Estimated by a model fitted to DFT

With ML-predicted HSE06, we obtain for a nearest-neighbor pair of a Mn interstitial and interstitial C in rutile SnO2 (remark: shallow levels aren't counted) a transition level above valence band (+4/+3) of 1.36 eV.

Calculations on a complex of Mg at a Ce site and Sc on the Ce site in fluorite CeO2 with ML-predicted HSE06 (remark: shallow levels aren't counted) yield a E(0/-1) − E_VBM of 1.06 eV.